Predictions of a model fitted to DFT (not simulated directly)

| crystal | space group | case | method | remark | result |
|---|---|---|---|---|---|
| AgMn(SeO4)2 | No. 12 | cobalt interstitial | ML-hybrid DFT (HSE06) | further charges may be stable | transition level above valence band (+1/0) 1.5 eV |
| LiCa2ScCl8 | P2/m | - | ML-r2SCAN+rVV10 | - | hole mass 3 m_e |
| Ga2AlP3 | No. 119 | - | ML-r2SCANh | without LO-TO splitting | highest zone-center phonon frequency 451 cm-1 |
| Sr0.5Pb0.5Ti0.75Ge0.25O3/LaAlO3 on SrTiO3(001) | - | - | an ML model of a dielectric-dependent hybrid+SOC | this method failed a lab check | hole barrier from the first layer into the second 1.0 eV |
| AlGaSb (37.5% Al)/AlAs heterojunction, pseudomorphic on GaAs(001) | - | - | ML-HSE06+SOC | this method failed a lab check | electron barrier from the first layer into the second 0.0 eV |
| ZnNi2B4O9 | No. 33 | - | ML-hybrid DFT (HSE06) | - | electronic permittivity 3.3 |
| RbSbS6 | No. 9 | - | ML-r2SCAN+rVV10 | - | mean electron effective mass 1.9 m_e |
| Mg2Sc9Co16Ni2Pb | No. 166 | - | ML-DFT (r2SCAN) | - | predicted band gap 0.0 eV |
| Mn2TeCl2 | I-4m2 | (001) surface | ML-r2SCAN+rVV10 | - | ionization energy 6.0 eV |
| C10H12Br2O2(01-1) surface | No. 2 | from the bulk band edges | ML-hybrid DFT (HSE06) | - | ionization energy 6.2 eV |
| non-crystalline Lu–Zn–Zr–O–N (22.9 at.% Lu, 17 at.% Zn, 4.9 at.% Zr, 43 at.% O and 12.1 at.% N) | - | - | ML-r2SCAN+rVV10 | a learned potential made the glass | formation energy -2.6 eV/atom |
| Ru alloyed with Al (T = 550 K) | - | - | ML-DFT (r2SCAN) | - | free energy of segregation to grain boundaries -0.4 eV |
| amorphous Ga38Zn27Sn26Al9 oxide | - | - | ML-r2SCAN+rVV10 | a learned potential made the glass | Young's modulus 117 GPa |
| film of In(001) (I4/mmm) on ZnSe2(100) (Pa-3) | - | - | ML-r2SCAN+rVV10 with HSE06 band edges | this method failed a lab check | electron barrier 1.1 eV |
| Sr3Pt2Sn4(10-1) surface | No. 12 | - | ML-DFT (r2SCAN) | - | work function 3.2 eV |
| BaAg2SiSeS3 | P1 | - | ML-r2SCAN+rVV10 | - | mean lattice thermal conductivity with one isotope of each element at 300 K by the Boltzmann equation in r2SCAN 0.8 W/(m K) |
| amorphous Sc95La5 oxide | - | - | an ML model of a learned potential | - | density 4.0 g/cm³ |
| SiGe (87.5% Ge)/InAlAs (25% In) heterojunction, pseudomorphic on Ge(110) | - | - | ML-HSE06+SOC | this method failed a lab check | electron barrier from the first layer into the second 0.1 eV |
| SiO2/HfO2 (amorphous, oxide dipole layer with Sm/Sr = 75/25) | - | - | ML-DFT (r2SCAN) | a learned potential made the glass; this method failed a lab check; the HfO2 is largely crystalline | threshold shift -0.71 V |
| La5As4Te | I4/m | - | ML-r2SCAN+rVV10 | without LO-TO splitting | highest zone-center phonon frequency 177 cm-1 |
| Ba2Ag2AsP(10-11) surface | No. 187 | from the bulk band edges | ML-hybrid DFT (HSE06) | - | ionization energy 2.5 eV |
| Ca3Ga2O6 | No. 146 | - | ML-PBE0 | - | predicted band gap 5.4 eV |
| LuWO4(010) surface | No. 65 | from the bulk band edges | ML-hybrid DFT (HSE06) | - | ionization energy 6.1 eV |
| Sr2Ag2NpS5 | No. 12 | - | ML-hybrid DFT (HSE06) | - | predicted band gap 1.8 eV |
| 1L-ZrS3 contacted by ZrSiS | - | - | ML-r2SCAN+rVV10 with HSE06 band edges | this method failed a lab check | electron barrier 0.2 eV |
| CrTi2Ag4P4 | No. 71 | - | ML-DFT (r2SCAN) | - | predicted band gap 0.0 eV |
| Li3InTe3(100) surface | No. 36 | - | ML-r2SCAN+rVV10 | - | ionization energy 5.6 eV |
| non-crystalline Mg–Si–O–N (27.7 at.% Mg, 22.7 at.% Si, 3 at.% O and 46.7 at.% N) | - | - | ML-r2SCAN+rVV10 | a learned potential made the glass | density 2.9 g/cm³ |
| LiCa24Sb6I29 | C2/m | - | ML-HSEsol | - | predicted band gap 1.4 eV |
| Au2W3Mo4 | No. 164 | - | ML-DFT (r2SCAN) | - | shear modulus 90 GPa |
| amorphous Al2O3 with a largely disordered RuRe metal gate, with 4.5 interfacial O atoms per nm² | - | - | ML-DFT (r2SCAN) | a learned potential made the glass; this method failed a lab check | effective work function 5.1 eV |
| ScZrCu2Si4 | No. 99 | - | ML-DFT (r2SCAN) | - | formation energy -0.5 eV/atom |